A fitted model's guesses for materials that may not exist

Q: What does ML-r2SCAN meta-GGA give for In12Co3Cu3Si2Pt2 [P2/m]?
A: The rms electron group velocity at E_F is 5.36 ×10⁵ m/s.

Task: estimate the ML-r2SCAN meta-GGA result for Zn5NiCa8 [I-4].
Answer: rms electron group velocity at E_F 3.55 ×10⁵ m/s

Task: estimate the ML-r2SCAN meta-GGA result for Sn6CoY2 [Cmcm].
Answer: rms electron group velocity at E_F 6.04 ×10⁵ m/s

Q: What does ML-r2SCAN+rVV10 give for AlSr2Se4 [P2_1/m]?
A: The rms electron group velocity at E_F is 11.3 ×10⁵ m/s.